Surrogate-model predictions

Compound; Space group; Case; Functional; Result
hexagonal BN; -; germanium-oxygen pair (Ge(B)–O(i)); ML-HSE06; pairing energy (Ge(B)^{1+} + O(i)^{2-} -> (Ge(B)-O(i))^{1-}, energy cost of separating the pair) 3.73 eV
sphalerite ZnTe; -; tin-iron pair (Sn(Zn)–Fe(i)); ML-estimated HSE06; pairing energy (Sn(Zn)^{0} + Fe(i)^{0} -> (Sn(Zn)-Fe(i))^{0}, energy cost of separating the pair) 0.27 eV
beta-Ga2O3; -; arsenic-potassium pair (As(Ga)–K(i)); ML-estimated HSE06; pairing energy (As(Ga)^{2+} + K(i)^{1+} -> (As(Ga)-K(i))^{3+}, energy cost of separating the pair) -0.69 eV
bixbyite In2O3; Ia-3, #206; lithium-selenium pair (Li(In)–Se(O)); ML-HSE06; pairing energy (Li(In)^{2-} + Se(O)^{2+} -> (Li(In)-Se(O))^{0}, energy cost of separating the pair) 2.97 eV
2H-AlN; -; carbon-tin pair (C(N)–Sn(Al)); ML-HSE06; pairing energy (neutral defects, energy cost of separating the pair) 4.42 eV
ferroelectric orthorhombic HfO2; -; sodium-strontium pair (Na(Hf)–Sr(Hf)); ML-estimated HSE06; pairing energy (Na(Hf)^{1-} + Sr(Hf)^{2-} -> (Na(Hf)-Sr(Hf))^{3-}, energy cost of separating the pair) 0.48 eV
zinc-blende GaAs; F-43m; Cl on As's site next to interstitial Cr; ML-predicted HSE06; pairing energy (Cl(As)^{0} + Cr(i)^{0} -> (Cl(As)-Cr(i))^{0}, energy cost of separating the pair) 0.83 eV
wurtzite BeO; P6_3mc, #186; arsenic-vacancy pair (As(O)–V(Be)); ML-estimated HSE06; pairing energy (As(O)^{1+} + V(Be)^{1-} -> (As(O)-V(Be))^{0}, energy cost of separating the pair) 4.66 eV
rhombohedral AlLaO3; -; zinc-chromium pair (Zn(Al)–Cr(i)); ML-estimated HSE06; pairing energy (Zn(Al)^{1-} + Cr(i)^{1+} -> (Zn(Al)-Cr(i))^{0}, energy cost of separating the pair) 0.5 eV
4H-SiC; -; chlorine-lithium pair (Cl(Si)–Li(Si)); ML-estimated HSE06; pairing energy (Cl(Si)^{2+} + Li(Si)^{2-} -> (Cl(Si)-Li(Si))^{0}, energy cost of separating the pair) 3.33 eV
baddeleyite (ZrO2); -; carbon-vacancy pair (C(Zr)–V(Zr)); ML-HSE06; pairing energy (C(Zr)^{0} + V(Zr)^{4-} -> (C(Zr)-V(Zr))^{4-}, energy cost of separating the pair) 1.61 eV
diamond cubic Si; Fd-3m, #227; carbon-iron pair (C(i)–Fe(i)); ML-HSE06; pairing energy (Fermi energy at mid-gap, energy cost of separating the pair) 1.34 eV
ZrHfO4; Pc, #7; silver-zinc pair (Ag(Zr)–Zn(Hf)), compositionally ordered alloy; ML-predicted HSE06; pairing energy (Fermi energy at the conduction band edge, energy cost of separating the pair) -0.72 eV
wurtzite GaN; -; barium-lithium pair (Ba(Ga)–Li(Ga)); estimated HSE06; pairing energy (Ba(Ga)^{1+} + Li(Ga)^{1-} -> (Ba(Ga)-Li(Ga))^{0}, energy cost of separating the pair) 2.05 eV
alpha-quartz SiO2; -; scandium-copper pair (Sc(Si)–Cu(i)); estimated HSE06; pairing energy (Sc(Si)^{0} + Cu(i)^{1+} -> (Sc(Si)-Cu(i))^{1+}, energy cost of separating the pair) 2.65 eV
hexagonal GeO2; -; phosphorus-nitrogen pair (P(Ge)–N(i)); ML-estimated HSE06; pairing energy (P(Ge)^{1+} + N(i)^{1-} -> (P(Ge)-N(i))^{0}, energy cost of separating the pair) 1.55 eV